Compound & Theory & Remark & Work of separation [J/m2] \\
\hline
Pnma Sr3SiO(100)/P41212 MgAs4(103), coincidence cell 3 & ML-r²SCAN+rVV10 & this method failed a lab check & 1.42 \\